Machine-learning estimates, not calculations

Calculations on the interstitial N atom in the +1 charge state in polar orthorhombic HfO2 with ML-predicted r2SCAN yield an activation energy for migration of 1.29 eV. With ML-predicted r2SCAN, we obtain for vacancy-assisted As on Si sites (with V_Si), q = 0 in SiC (space group P63mc) (4H) a rate-limiting migration barrier of 4.54 eV.